A machine-learned model estimated all of the following values to approximate the stated functional; they are not calculations or measurements. Some random noise has been added.

Estimated interstitial detachment energy (cost of moving the added interstitial far from the cluster, all species neutral) for the boron interstitial added to a monovacancy with two Ga substituted in its first shell in diamond-cubic Ge (Fd-3m) (ML-estimated HSE): 5.5 eV.
Note that the ML-estimated HSE complex binding energy (positive = bound) for neutral pair from neutral constituents for Cd on Si's site next to interstitial Ta in diamond cubic Si (Fd-3m) is 1.80 eV.
Checked the ML-estimated HSE binding energy (positive if they attract) (between neutral defects) for Cu on Si's site next to Zr on Ge's site in zinc-blende SiGe (F-43m, an ordered alloy) and got 1.4 eV.
System: the Si_{Ge}-Zn_{Ge} complex in diamond-cubic Ge; functional: ML-estimated HSE; E_bind for neutral defects (energy released on pairing): about 0.38 eV.
Within ML-estimated HSE, the complex binding energy (energy cost of separating the pair) for neutral defects for a defect pair of substitutional Ba and substitutional Mo (BaGe–MoGe) in diamond-cubic Ge comes to about 1.89 eV.
ML-estimated HSE predicts the Eb for neutral pair from neutral constituents (positive = bound) for vanadium on Si's site next to interstitial F in zinc-blende SiGe (F-43m, an ordered alloy) to be 2.2 eV.
In the ML-estimated HSE description of one molybdenum atom in an interstitial position trapped by the Al4V complex in diamond cubic Si (Fd-3m) (remark: all defects neutral), the interstitial trapping energy is 1.7 eV.
ML-estimated HSE predicts the trap binding energy (last interstitial only, all species neutral, positive if trapped) for the defect in diamond cubic Si (Fd-3m) made by adding the Ag_i defect to a vacancy whose nearest neighbours include one Mg to be about 3.31 eV.
Density functional theory with ML-estimated HSE puts the trapping energy (energy released when the neutral cluster binds one more neutral interstitial) for one manganese atom in an interstitial position added to a vacancy decorated with four Al on adjacent substitutional sites in diamond-cubic Ge (Fd-3m) at 2.6 eV.
The total neutral-cluster binding energy that ML-estimated HSE assigns to the vacancy-centred Se3BiV cluster in Si-I is 9.7 eV.
The ML-estimated HSE result for the pair binding energy (neutral pair from neutral constituents, positive = bound) of the Bi$_{\mathrm{Ge}}$-Mg$_{\mathrm{Ge}}$ associate in α-Ge is about 1.7 eV.
